Estimates for ideal, clean interfaces

According to ML-estimated r2SCAN+rVV10, Fm-3m HoTe(100) on P4/mmm FePt(100) has a work of separation of 2.48 J/m^2.
At the ML-estimated r2SCAN+rVV10 level, YB₁₂(111) deposited on ScPt(111) shows a work of separation of 4.13 J/m^2.
At the ML-estimated r2SCAN+rVV10 level, Hf(0001) deposited on PdHg(110) shows a work of separation of 3.57 J/m^2.
At the ML-estimated r2SCAN+rVV10 level, Hf₅Si₃(0001) deposited on Ir(100) shows a work of separation of 5.47 J/m^2.
According to ML-estimated r2SCAN+rVV10, Cu(111) on Y-ended YB2(0001) (aluminium diboride structure) (remark: this method has passed no lab check, and failed one on pairs that react) has a work of separation of 2.96 J/m^2.
According to ML-estimated r2SCAN+rVV10, K(111) deposited on AuSn(0001) has a work of separation of 1.37 J/m^2.
At the ML-estimated r2SCAN+rVV10 level, MoGe₂(101) deposited on RbI(100) (remark: this method failed a lab check: work of separation) shows a work of separation of 0.63 J/m^2.
At the ML-estimated r2SCAN+rVV10 level, P63/mmc TaS2(0001) on F-43m GaSb(111)B (remark: this method failed a lab check: work of separation) shows a work of separation of 0.64 J/m^2.
At the ML-estimated r2SCAN+rVV10 level, ScSi(001) deposited on cubic La(100) shows a work of separation of 2.12 J/m^2.
At the ML-estimated r2SCAN+rVV10 level, Cu(111) deposited on Mg₂SiO₄(100) (remark: this method failed a lab check: work of separation) shows a work of separation of 0.88 J/m^2.
According to ML-estimated r2SCAN+rVV10, Ag(111) deposited on MoSe₂(0001) (remark: this method failed a lab check: work of separation) has a work of separation of 0.78 J/m^2.
According to ML-estimated r2SCAN+rVV10, AlInP₂(100) [zincblende (110)] deposited on MgAl₂O₄(110) has a work of separation of 1.64 J/m^2.
According to ML-estimated r2SCAN+rVV10, Fe(111) deposited on PbTe(111) (remark: this method failed a lab check: work of separation) has a work of separation of 1.82 J/m^2.
At the ML-estimated r2SCAN+rVV10 level, TiH₂(101) deposited on RbLuSe₂(101̄1) (remark: this method failed a lab check: work of separation) shows a work of separation of 0.31 J/m^2.
At the ML-estimated r2SCAN+rVV10 level, BaI₂(001) deposited on RbHoO₂(0001) shows a work of separation of 0.21 J/m^2.
At the ML-estimated r2SCAN+rVV10 level, Te₃SeO₈(001) deposited on La₂SiO₅(010) shows a work of separation of 0.67 J/m^2.
At the ML-estimated r2SCAN+rVV10 level, Mo₂B(001) deposited on rhombohedral LaAlO₃(011̄2) (remark: this method failed a lab check: work of separation) shows a work of separation of 2.06 J/m^2.
At the ML-estimated r2SCAN+rVV10 level, CoGa(110) deposited on Ti₃AlC₂(0001) shows a work of separation of 4.46 J/m^2.
According to ML-estimated r2SCAN+rVV10, LaPt₂(110) deposited on HfSi(001) has a work of separation of 2.98 J/m^2.
At the ML-estimated r2SCAN+rVV10 level, hexagonal ZnS(0001)A [4H polytype] deposited on BiI₃(0001) shows a work of separation of 0.55 J/m^2.
According to ML-estimated r2SCAN+rVV10, Ibam SiSe2(100) on I41/amd LuPO4(110) has a work of separation of 0.21 J/m^2.
According to ML-estimated r2SCAN+rVV10, I-4 Zr3Te(110) on P63/mcm Zr5Si3(10-10) has a work of separation of 3.74 J/m^2.
According to ML-estimated r2SCAN+rVV10, Pm-3m ZrRh3(110) on Pnma PtSi(100) has a work of separation of 4.55 J/m^2.
At the ML-estimated r2SCAN+rVV10 level, P4/mmm CuAu(101) on R-3m Ge4As2Te7(0001) (remark: this method failed a lab check: work of separation) shows a work of separation of 0.96 J/m^2.